# Learned estimates of DFT results for materials that may not exist (not calculations)

We ran ML-r2SCAN+rVV10 with HSE06 band edges on Pbcm CaNb2O4(011) on R-3c Ba3W2O9(01-12) and found that its valence band offset ΔEv (positive if lower in the substrate) is 4.0 eV. When P4/nmm BaHI(001) on I-42d CuBS2(110) is calculated with ML-r2SCAN+rVV10 with HSE06 band edges, the valence band offset ΔEv (positive if lower in the substrate) is 0.0 eV. When the BeF2(10-10) (P3_121)/Ge(100) (Fd-3m) interface, fit 3 is calculated with ML-r2SCAN+rVV10 with HSE06 band edges, the valence band offset ΔEv (positive if lower in the substrate) is -7.1 eV. We ran ML-r2SCAN+rVV10 with HSE06 band edges on the MgF2(100) (P4_2/mnm)/InGaSb2(100) (P-4m2) [zincblende (110)] interface and found that its valence band offset ΔEv (positive if lower in the substrate) is -6.8 eV. When the KPrS2(10-14) (R-3m)/RbTmO2(10-14) (R-3m) interface is calculated with ML-r2SCAN+rVV10 with HSE06 band edges (remark: 4f levels left out), the valence band offset ΔEv (positive if lower in the substrate) is 0.8 eV. When the CaTe(100) (Fm-3m)/In2O3(100) (Ia-3) interface is calculated with ML-r2SCAN+rVV10 with HSE06 band edges, the valence band offset ΔEv (positive if lower in the substrate) is 2.8 eV. We ran ML-r2SCAN+rVV10 with HSE06 band edges on the AlP(110) (F-43m)/MgO(100) (Fm-3m) interface and found that its valence band offset ΔEv (positive if lower in the substrate) is 2.1 eV. When the MgO(100) (Fm-3m)/CaNb2O4(100) (Pbcm) interface is calculated with ML-r2SCAN+rVV10 with HSE06 band edges, the valence band offset ΔEv (positive if lower in the substrate) is -3.7 eV. We ran ML-r2SCAN+rVV10 with HSE06 band edges on the WS2(0001) (P6_3/mmc)/ZrO2(111) (Fm-3m) interface and found that its valence band offset ΔEv (positive if lower in the substrate) is 2.5 eV. We ran ML-r2SCAN+rVV10 with HSE06 band edges on the ZnP2(001) (P4_32_12)/InGaN2(100) (Pmc2_1) [wurtzite (11-20)] interface and found that its valence band offset ΔEv (positive if lower in the substrate) is 0.4 eV. We ran ML-r2SCAN+rVV10 with HSE06 band edges on Cmc21 Si2N2O(110) on F-43m GaAs(110) and found that its valence band offset ΔEv (positive if lower in the substrate) is -2.0 eV. When the Xe(110) (Fm-3m)/Ba5Ta4O15(0001) (P-3m1) interface is calculated with ML-r2SCAN+rVV10 with HSE06 band edges, the valence band offset ΔEv (positive if lower in the substrate) is -2.0 eV. We ran ML-r2SCAN+rVV10 with HSE06 band edges on the SrF2(111) (Fm-3m)/LiAlGe(110) (F-43m) interface and found that its valence band offset ΔEv (positive if lower in the substrate) is -6.9 eV. We ran ML-r2SCAN+rVV10 with HSE06 band edges on the SnSe2(0001) (P-3m1)/CdS(10-10) (P6_3mc) interface and found that its valence band offset ΔEv (positive if lower in the substrate) is -0.2 eV. We ran ML-r2SCAN+rVV10 with HSE06 band edges on P-3m1 SrMg2N2(0001) on Pmn21 AgCo2PSe4(010) and found that its valence band offset ΔEv (positive if lower in the substrate) is 0.4 eV. We ran ML-r2SCAN+rVV10 with HSE06 band edges on the MgTe(11-20) (P6_3mc)/SeO2(100) (P4_2/mbc) interface and found that its valence band offset ΔEv (positive if lower in the substrate) is 2.8 eV. When R-3 ZnGeO3(0001) on P63/mmc MoS2(0001), fit 2 is calculated with ML-r2SCAN+rVV10 with HSE06 band edges, the valence band offset ΔEv (positive if lower in the substrate) is -1.3 eV. When the La2O2S(0001) (P-3m1)/BaZrO3(100) (Pm-3m) interface, fit 3 is calculated with ML-r2SCAN+rVV10 with HSE06 band edges, the valence band offset ΔEv (positive if lower in the substrate) is 0.8 eV. We ran ML-r2SCAN+rVV10 with HSE06 band edges on P-3m1 Er2O2Se(01-11) on Fm-3m ThO2(111) (remark: 4f levels left out) and found that its valence band offset ΔEv (positive if lower in the substrate) is 2.2 eV. We ran ML-r2SCAN+rVV10 with HSE06 band edges on Fm-3m BaSe(100) on Fm-3m CaF2(110) and found that its valence band offset ΔEv (positive if lower in the substrate) is 4.8 eV. When the Sb2Te3(0001) (R-3m)/Ag3AsS4(010) (Pmn2_1) interface is calculated with ML-r2SCAN+rVV10 with HSE06 band edges, the valence band offset ΔEv (positive if lower in the substrate) is 1.1 eV. We ran ML-r2SCAN+rVV10 with HSE06 band edges on the KZnF3(100) (Pm-3m)/WSe2(0001) (P6_3/mmc) interface and found that its valence band offset ΔEv (positive if lower in the substrate) is -2.7 eV. When the AgIn5Se8(001) (P-42m)/Zr3GeO8(001) (I-42m) interface is calculated with ML-r2SCAN+rVV10 with HSE06 band edges, the valence band offset ΔEv (positive if lower in the substrate) is 2.8 eV. When the ZnSe2(100) (Pa-3)/GaSb(110) (F-43m) interface is calculated with ML-r2SCAN+rVV10 with HSE06 band edges, the valence band offset ΔEv (positive if lower in the substrate) is -0.6 eV.